Every entry in this file is a machine-learned estimate of what the listed functional would return, not a calculated or measured result. Some random noise has been added.

ML-estimated DFT-HSE06 binding energy of the added interstitial for the complex formed when Pt at an interstitial site joins a cluster of one Ga substituted next to a vacancy in Si (remark: all defects neutral): 4.43 eV.
For As substituting for Si at the plane of contact between Gd3Si5 and SiGe(110) (remark: an idealized interface), the ML-estimated DFT-r2SCAN interface segregation energy (referenced to the dopant inside the semiconductor, negative if the best interface site attracts it) is about -2.0 eV.
Applied to one Ru atom in an interstitial position at the interface of SiGe(001) with an overlayer of Hf2Ga (remark: an idealized interface), ML-estimated DFT-r2SCAN gives the interfacial segregation energy (energy at the preferred interface site, taking the semiconductor interior as zero) as -2.5 eV.
Applied to the TiAl(101)/CaF2(111) (fluorite structure) boundary decorated with 0.43 ML of O (remark: this method failed a lab check: a work of adhesion's change between two substrates), ML-estimated r²SCAN+rVV10 gives the relaxed adhesion energy (work per area to split the interface, minimized over which surface keeps the impurity) as about 0.5 J/m2.
The value we adopt for the ML-estimated r²SCAN+rVV10 relaxed separation work (lower of the values for leaving the impurity on the film or on the substrate) of a film of Pd(001) on RuO2(100) (rutile structure) with 3.6 atoms/nm² of O at the interface (remark: this method has passed no lab check, and failed one on pairs that react) is 1.8 J/m2.
This section concerns a zirconium–molybdenum defect pair (Zrᵢ–Moᵢ) in diamond-cubic germanium, whose pair binding energy (neutral defects, energy released on pairing) in ML-estimated DFT-HSE06 is 1.3 eV.
We report the ML-estimated DFT-r2SCAN best-site segregation energy for an interstitial N atom in the interfacial region of YGe/Si(110) (remark: an idealized interface) as -2.9 eV.
Within ML-estimated DFT-r2SCAN, the segregation energy per dopant atom for the Zr_i defect sitting between the La2O3 film and the Ge(001) surface (remark: an idealized interface; a learned potential made the glass) comes to -5.89 eV.
The predicted binding energy (positive if they attract) (between neutral defects) for Be on Cd's site next to interstitial Hf in zinc-blende CdTe (F-43m), using ML-estimated DFT-HSE06, is 0.6 eV.
The ML-estimated DFT-r2SCAN functional places the segregation energy (energy change on moving the dopant from inside the semiconductor to its most stable interface site) for one Al atom in an interstitial position at the interface of Si(001) with an overlayer of ErLaO3 (remark: an idealized interface; a learned potential made the glass) at -2.7 eV.
The interfacial work of separation for Ni(001) on Pd-terminated PdCoO2(0001) (delafossite structure) with an amount of O equivalent to 1/3 ML where the two meet (remark: this method has passed no lab check, and failed one on pairs that react), according to ML-estimated r²SCAN+rVV10, is about 3.4 J/m2.
ML-estimated r²SCAN+rVV10 predicts the relaxed separation energy per unit area for Cd(0001)/YTaO4(-111) (M′-fergusonite structure) with C impurities at 9.4e14 cm⁻² between film and substrate (remark: this method failed a lab check: a work of adhesion's change between two substrates) to be about 0.43 J/m2.
For the segregation energy per atom (most stable interface position minus a position inside the semiconductor) for the F_i defect at the buried interface of NiGe-covered Ge(001) (remark: an idealized interface), the ML-estimated DFT-r2SCAN value is -0.9 eV.
Within ML-estimated r²SCAN+rVV10, the relaxed interfacial work of separation for K-terminated KMgF3(001) (cubic perovskite structure) coated with Au(111), with O at a dose of 7.4e14 cm^-2 at the boundary (remark: this method failed a lab check: a work of adhesion's change between two substrates) comes to about 0.50 J/m2.
